- Ca3Y9Ti8Zn6Pt2 (space group C2/m), neutral Ca vacancy (V(Ca)), Ca-rich: ML-r2SCAN defect formation enthalpy ΔHf 1.80 eV
- CaAg5P2 (space group Immm), neutral P vacancy (V(P)), P-rich: ML-r2SCAN defect formation enthalpy ΔHf 1.07 eV